A fitted model's guesses for known or invented materials.

Calculations on triclinic Mn₆Y₆LaAs₄P₆ in P1̄ with ML-r2SCAN yield a mass per unit volume of 5.33 g/cm^3. With ML-r2SCAN, we obtain for trigonal Ni₂In₂Mg₃Sr₂ in P31m a mass per unit volume of 4.53 g/cm^3. Calculations on tetragonal Cu₂FeGeSeS₃ in I4̄2m with ML-r2SCAN yield a mass per unit volume of 4.62 g/cm^3. Calculations on monoclinic VCr₂O₇ in Cm with ML-r2SCAN yield a mass per unit volume of 3.63 g/cm^3.